Ag2 Be1 Se4 Si1 (Pc, No. 7), Ag$_{Si}$ center; ML-r²SCAN+rVV10 with HSE06 band edges (remark: further charges may be stable); trap level E$_{t}$ − E$_{v}$ (0/-): 0.79 eV
triclinic CaGe$_{2}$O$_{5}$, Li$_{Ca}$ center; ML-HSE06 hybrid DFT (remark: further charges may be stable); trap level E$_{t}$ − E$_{v}$ (0/-): 0.96 eV